Values estimated by a neural network for real and hypothetical materials (not first-principles results):

[ML-r²SCAN+U] trigonal SrMnSO6 (P312): predicted change in the smallest direct energy gap per unit volumetric strain = -3.31 eV
[ML-r²SCAN+rVV10] orthorhombic SiSnPt4Se12 (Amm2): predicted change in the smallest direct energy gap per unit volumetric strain = 2.09 eV
[ML-r²SCAN+U] monoclinic CaMgTi3O8 (C2/m): predicted change in the smallest direct energy gap per unit volumetric strain = -0.80 eV